Surrogate-model predictions

Crystal  Space group  Case  Method  Result
SrTiO3  -  interstitial F atoms carrying total charge -1, tetragonal  ML-HSE06  activation energy for migration 1.01 eV
ZnSe  F-43m  Hf_Zn + V_Zn complex with charge -2, zinc-blende  ML-predicted r2SCAN  diffusion barrier 1.73 eV
SiC  -  N_Si + V_Si complex in the -3 charge state, 4H  estimated r2SCAN  hopping barrier for long-range diffusion 5.18 eV
YF3  Pnma  interstitial Nb diffusion, orthorhombic, charge +2  ML-r2SCAN  diffusion barrier 1.71 eV
BAs  F-43m  Nb migration by the vacancy mechanism, zinc-blende, on B's site, paired with a vacancy of B, charge +2  ML-r2SCAN  long-range migration barrier 4.06 eV
Si3N4  P63/m  Y migration by the interstitial mechanism, β-phase, charge +1  estimated r2SCAN  hopping barrier for long-range diffusion 0.29 eV
Ir  -  La on Ir moving with a neighbouring V_Ir, fcc  ML-r2SCAN  migration barrier 2.88 eV
GaN  -  Re(Ga) diffusing via V(Ga) in the -3 charge state, wurtzite  ML-predicted r2SCAN  rate-limiting migration barrier 2.47 eV